# Machine-learning estimates for materials that may not exist (not calculations)

ML-r²SCAN gives a neutral O monovacancy in FeTcO3 (iron technetium oxide) (R-3c, No. 167) (O-rich chemical potentials) a formation energy E_f of 4.33 eV.